{"compound": "K3SmAs2O8", "space_group": "C2/c, no. 15", "method": "ML-r2SCAN+rVV10 shifted to the HSE06 gap", "photon energy at which the direct absorption coefficient reaches 1 μm⁻¹ [eV]": 6.40}
{"compound": "Mg-Nb-Rh-Bi compound MgNb2Rh3Bi3", "space_group": "Cc, no. 9", "method": "ML-r2SCAN shifted to the HSE06 gap", "photon energy at which the direct absorption coefficient reaches 1 μm⁻¹ [eV]": 1.42}